Machine-learning estimates for real and hypothetical materials (not simulated directly).

[ML-r²SCAN] SrCu6SiZn3 (P-6m2, #187): sunlight absorbed by an opaque piece = 28.2 %
[ML-r²SCAN] Ti2C2F (I4/mmm, #139): sunlight absorbed by an opaque piece = 55.7 %
[ML-r²SCAN] intermetallic Lu5Cu3 (P4/ncc, #130): sunlight absorbed by an opaque piece = 38.9 %
[ML-r²SCAN] scandium platinum silicide (Sc7Pt3Si2) (P31m, #157): sunlight absorbed by an opaque piece = 47.7 %
[ML-r²SCAN] strontium platinum germanide (SrPt2Ge2) (I4/mmm, #139): sunlight absorbed by an opaque piece = 38.2 %
[ML-r²SCAN] intermetallic HfMg2Sc14In6 (P-3m1, #164): sunlight absorbed by an opaque piece = 44.9 %
[ML-r²SCAN] ZrAsSi (Immm, #71): sunlight absorbed by an opaque piece = 48.3 %
[ML-r²SCAN] CaZrIn8B4As2 (P2/m, #10): sunlight absorbed by an opaque piece = 37.1 %
[ML-r²SCAN] intermetallic Zr3IrCu (Cmcm, #63): sunlight absorbed by an opaque piece = 38.4 %
[ML-r²SCAN+rVV10] intermetallic Y2SrIn2Bi4 (C2/m, #12): sunlight absorbed by an opaque piece = 49.5 %
[ML-r²SCAN] technetium chromium germanide (Tc2CrGe) (F-43m, #216): sunlight absorbed by an opaque piece = 40.9 %
[ML-r²SCAN] intermetallic Mg2Zn7 (R-3m, #166): sunlight absorbed by an opaque piece = 23.6 %
[ML-r²SCAN] Ba2Rh2Cu3 (P-1): sunlight absorbed by an opaque piece = 46.6 %
[ML-r²SCAN] aluminum iridium silver germanide (Al2IrAgGe) (P4/nmm, #129): sunlight absorbed by an opaque piece = 41.1 %
[ML-r²SCAN] intermetallic Sr4Rh3Au (Pmm2, #25): sunlight absorbed by an opaque piece = 51.5 %
[ML-r²SCAN] Zr3Co2Pd (R-3m): sunlight absorbed by an opaque piece = 42.1 %